Predictions of a model fitted to DFT for materials that may not exist:

Formula & Symmetry & Functional & Estimated band gap [eV] \\
\hline
triclinic RbSbF$_6$ & P-1 & an ML model of an optimally tuned hybrid with spin-orbit coupling & 10.69 \\
rhombohedral RbIn$_3$TeF$_3$ & R-3m & ML-HSE06 & 0.08 \\
rhombohedral LiVO$_3$ & R-3 & ML-G0W0 with spin-orbit coupling & 4.27 \\
monoclinic Mg$_{25}$SnSe$_{27}$ & Cm & ML-HSE06 & 1.62 \\
orthorhombic Li$_5$Si$_3$Sn$_2$As$_5$S$_5$ & Pca2$_1$ & ML-HSE06 & 2.04 \\
monoclinic Li$_{12}$Mg$_3$Ti$_2$Zr$_7$N$_{18}$ & Cm & ML-HSE06 & 2.57 \\
triclinic MgZnSi$_2$As$_3$P & P1 & ML-GW (G0W0 from r2SCAN) & 2.11 \\
orthorhombic Ca$_3$Al$_2$Sb$_4$ & Pnnm & ML-DD-RSH-CAM with spin-orbit coupling & 0.66 \\
triclinic Ni$_2$FeV$_3$(FO$_4$)$_6$ & P1 & ML-HSE06 & 1.20 \\
monoclinic Ni$_{15}$PdSi$_8$O$_{32}$ & C2/m & ML-HSE06 & 3.17 \\
orthorhombic Na$_2$AgSb & Cmcm & ML-HSE06 & 1.07 \\
Gd4O5 & P42mc & ML-HSE06 & 0.98 \\